Machine-learning estimates for real and hypothetical materials (not calculations).

amorphous Si65Y27Al8 oxide; ML-r2SCAN+rVV10 (remark: a learned potential made the glass); avg. CN of cations: 4.66
amorphous 72.6ZrO2·19.1Al2O3·5.7Ta2O5·2.5Y2O3; ML-r2SCAN+rVV10 (remark: a learned potential made the glass); avg. CN of cations: 5.94
amorphous Al0.5Si0.5O0.734N0.677; ML-r2SCAN+rVV10 (remark: a learned potential made the glass); avg. CN of cations: 4.16
amorphous Si0.86Al0.14O1.333N0.398; ML-r2SCAN+rVV10 (remark: a learned potential made the glass); avg. CN of cations: 4.00
amorphous Zr73Si27 oxynitride with 47% N; ML-r2SCAN+rVV10 (remark: a learned potential made the glass); avg. CN of cations: 5.52
amorphous (BaO)0.87(Al2O3)0.13; ML-r2SCAN+rVV10 (remark: a learned potential made the glass); avg. CN of cations: 5.57
amorphous Si55Ca29Y16 oxide; ML-r2SCAN+rVV10 (remark: a learned potential made the glass); avg. CN of cations: 5.04
amorphous 37K2O·32.9SiO2·15.1TiO2·15.1HfO2; ML-r2SCAN+rVV10 (remark: a learned potential made the glass); avg. CN of cations: 5.51
amorphous Si74Ge19Mo7 oxide; ML-r2SCAN+rVV10 (remark: a learned potential made the glass); avg. CN of cations: 4.09
amorphous Zn59Zr41 oxide; ML-r2SCAN+rVV10 (remark: a learned potential made the glass); avg. CN of cations: 5.14
amorphous Al51Zr37Si12 oxide; ML-r2SCAN+rVV10 (remark: a learned potential made the glass); avg. CN of cations: 5.20
amorphous 47.3TeO2·19.1Ta2O5·19.1Bi2O3·14.5Nb2O5; ML-r2SCAN+rVV10 (remark: a learned potential made the glass); avg. CN of cations: 5.18
amorphous 66.7ZrO2·33.3Ta2O5; ML-r2SCAN+rVV10 (remark: a learned potential made the glass); avg. CN of cations: 6.17
amorphous Se79Al18Zn3 oxide; ML-r2SCAN+rVV10 (remark: a learned potential made the glass); avg. CN of cations: 4.15
amorphous 58.7Al2O3·34.9MgO·6.3SiO2; ML-r2SCAN+rVV10 (remark: a learned potential made the glass); avg. CN of cations: 4.54
amorphous Si0.84Ca0.16O1.408N0.288; ML-r2SCAN+rVV10 (remark: a learned potential made the glass); avg. CN of cations: 4.29